Task: estimate the ML-HSE06 + spin-orbit coupling result for the ZnO/Ga$_{0.8125}$In$_{0.1875}$N heterojunction grown on In$_{0.0625}$Ga$_{0.9375}$N(0001) (remark: this method failed a lab check).
Answer: conduction-band edge of In$_{0.1875}$Ga$_{0.8125}$N above that of ZnO -0.17 eV

Q: What does ML-r2SCAN+rVV10 with HSE06 band edges give for tetragonal MgF$_{2}$(100) on a rhombohedral RbDyO$_{2}$(10$\bar{1}$4) substrate (remark: 4f levels left out)?
A: The valence-band edge of MgF$_{2}$ above that of RbDyO$_{2}$ is -4.73 eV.

Task: estimate the ML-r2SCAN+rVV10 result for the ordered SnSTe$_{3}$(001) surface (space group P2$_{1}$/c) (from the bulk band edges).
Answer: ionization energy 4.79 eV

Q: What does ML-r2SCAN give for neutral $\mathrm{Va_{Ge}}$ in Ge$_{3}$AsSe$_{4}$ (space group I$\bar{4}$2m) (in the germanium-rich limit)?
A: The formation energy E$_{f}$ is -0.48 eV.

Task: estimate the ML-r2SCAN result for the AlGe(10$\bar{1}$) surface (space group C2/m).
Answer: electron work function 4.48 eV

Q: What does ML-r2SCAN give for the Rb$_{2}$WOF$_{6}$(010) surface (space group Cm)?
A: The surface energy per unit area is 0.17 J/m^2.

Task: estimate the ML-r2SCAN result for MgSi6ON8 (space group Imm2) (remark: without LO-TO splitting).
Answer: maximum zone-center phonon frequency (no LO-TO splitting) 1092 cm^-1

Q: What does ML-r2SCAN+U give for LiBe$_{4}$Cu$_{2}$MoClO$_{9}$ (space group P$\bar{1}$)?
A: The bulk elastic modulus is 119 GPa.